{"compound": "GaAs0.125Sb0.875/GaAs (substrate: GaAs(001))", "method": "ML-HSE06 with spin–orbit coupling", "estimated band gap Eg of GaAs [eV]": 1.3}
{"compound": "AlSb/CdS0.75Te0.25 (substrate: GaSb(110))", "method": "ML-HSE06 with spin–orbit coupling", "estimated band gap Eg of CdS0.75Te0.25 [eV]": 1.4}
{"compound": "In0.5625Al0.0625Ga0.375As/Hg0.4375Mg0.5625S0.1875Se0.8125 on InP(001)", "method": "ML-HSE06 with spin–orbit coupling", "estimated band gap Eg of Hg0.4375Mg0.5625S0.1875Se0.8125 [eV]": 1.6}
{"compound": "InAs0.875P0.125/In0.5Al0.5As0.0625Sb0.9375 (substrate: InP(001))", "method": "ML-HSE06 with spin–orbit coupling", "estimated band gap Eg of In0.5Al0.5As0.0625Sb0.9375 [eV]": 0.8}
{"compound": "GaAs0.9375P0.0625/GaAs0.875P0.125 (substrate: GaAs(001))", "method": "ML-HSE06 with spin–orbit coupling", "estimated band gap Eg of GaAs0.875P0.125 [eV]": 1.4}
{"compound": "In0.375Ga0.625As0.375Sb0.625/Al0.8125Ga0.1875As0.1875Sb0.8125 (substrate: In0.125Al0.875Sb(001))", "method": "ML-HSE06 with spin–orbit coupling", "estimated band gap Eg of Al0.8125Ga0.1875As0.1875Sb0.8125 [eV]": 1.2}
{"compound": "In0.125Ga0.875As0.375P0.625/Al0.375Ga0.625P (substrate: GaAs0.25P0.75(001))", "method": "ML-HSE06 with spin–orbit coupling", "estimated band gap Eg of Al0.375Ga0.625P [eV]": 2.2}
{"compound": "GaAs0.0625Sb0.9375/AlAs0.25Sb0.75 (substrate: InP(110))", "method": "ML-HSE06 with spin–orbit coupling", "estimated band gap Eg of AlAs0.25Sb0.75 [eV]": 1.1}
{"compound": "Al0.5625Ga0.4375N/ZnO (substrate: Al0.5Ga0.5N(0001))", "method": "ML-HSE06 with spin–orbit coupling", "estimated band gap Eg of ZnO [eV]": 2.5}
{"compound": "Hg0.5625Zn0.4375S0.3125Te0.6875/Zn0.3125Cd0.25Mg0.4375Se (substrate: Zn0.125Cd0.875Se(001))", "method": "ML-HSE06 with spin–orbit coupling", "estimated band gap Eg of Zn0.3125Cd0.25Mg0.4375Se [eV]": 2.3}
{"compound": "ZnS0.6875Te0.3125/Al0.5625Ga0.4375As0.375P0.625 (substrate: In0.375Al0.625As(110))", "method": "ML-HSE06 with spin–orbit coupling", "estimated band gap Eg of Al0.5625Ga0.4375As0.375P0.625 [eV]": 1.6}
{"compound": "In0.1875Al0.6875Ga0.125P/In0.25Al0.75P (substrate: AlAs(110))", "method": "ML-HSE06 with spin–orbit coupling", "estimated band gap Eg of In0.25Al0.75P [eV]": 2.1}
{"compound": "In0.1875Ga0.8125As/In0.0625Al0.3125Ga0.625As on GaAs(110)", "method": "ML-HSE06 with spin–orbit coupling", "estimated band gap Eg of In0.0625Al0.3125Ga0.625As [eV]": 1.7}
{"compound": "Hg0.125Mg0.875Se/Hg0.25Mg0.75Se (substrate: InP(001))", "method": "ML-HSE06 with spin–orbit coupling", "estimated band gap Eg of Hg0.25Mg0.75Se [eV]": 2.1}
{"compound": "GaAs/Zn0.6875Cd0.3125S0.125Se0.875 (substrate: GaAs(001))", "method": "ML-HSE06 with spin–orbit coupling", "estimated band gap Eg of Zn0.6875Cd0.3125S0.125Se0.875 [eV]": 2.0}
{"compound": "In0.0625Al0.625Ga0.3125N/GaN (substrate: GaN(10−10))", "method": "ML-HSE06 with spin–orbit coupling", "estimated band gap Eg of GaN [eV]": 3.2}
{"compound": "Al0.5625Ga0.4375As/In0.8125Al0.1875P (substrate: InP(001))", "method": "ML-HSE06 with spin–orbit coupling", "estimated band gap Eg of In0.8125Al0.1875P [eV]": 1.7}
{"compound": "In0.4375Ga0.5625As0.1875P0.8125/In0.125Al0.75Ga0.125P0.8125Sb0.1875 (substrate: GaAs(001))", "method": "ML-HSE06 with spin–orbit coupling", "estimated band gap Eg of In0.125Al0.75Ga0.125P0.8125Sb0.1875 [eV]": 1.7}
{"compound": "In0.125Al0.875Sb/AlSb (substrate: Cd0.4375Mg0.5625Te(001))", "method": "ML-HSE06 with spin–orbit coupling", "estimated band gap Eg of AlSb [eV]": 1.1}
{"compound": "Zn0.3125Cd0.6875Se/In0.625Al0.3125Ga0.0625As0.75P0.25 (substrate: InP(001))", "method": "ML-HSE06 with spin–orbit coupling", "estimated band gap Eg of In0.625Al0.3125Ga0.0625As0.75P0.25 [eV]": 1.3}
{"compound": "GaAs/GaAs0.125P0.625Sb0.25 (substrate: InP(001))", "method": "ML-HSE06 with spin–orbit coupling", "estimated band gap Eg of GaAs0.125P0.625Sb0.25 [eV]": 1.0}
{"compound": "Al0.5625Ga0.4375P/AlAs (substrate: In0.8125Ga0.1875P(001))", "method": "ML-HSE06 with spin–orbit coupling", "estimated band gap Eg of AlAs [eV]": 1.8}
{"compound": "In0.4375Al0.5625As/In0.875Al0.125As0.6875P0.3125 (substrate: InP(001))", "method": "ML-HSE06 with spin–orbit coupling", "estimated band gap Eg of In0.875Al0.125As0.6875P0.3125 [eV]": 0.9}
{"compound": "GaP0.375Sb0.625/AlAs0.375P0.625 (substrate: GaAs(110))", "method": "ML-HSE06 with spin–orbit coupling", "estimated band gap Eg of AlAs0.375P0.625 [eV]": 2.0}